Output of a DFT surrogate (not simulated directly).

compound, symmetry, method, remark, result
Os3Mn in contact with a-ZrO2, -, ML-r2SCAN, a learned potential made the glass; this method failed a lab check, effective work function 4.45 eV
β-Ga1.5In0.5O3/β-Ga1.75Al0.25O3 interface on β-Ga2O3(010), -, an ML model of a dielectric-dependent hybrid+SOC, this method failed a lab check, hole barrier from the first layer into the second 0.02 eV
InP0.9375As0.0625/Al0.75In0.25Sb interface on InP(001), -, ML-HSE06+SOC, this method failed a lab check, electron barrier from the first layer into the second 0.57 eV
Gd3CuGeS7(10-10) slab, "P63, hexagonal", ML-r2SCAN, -, ionization potential 5.71 eV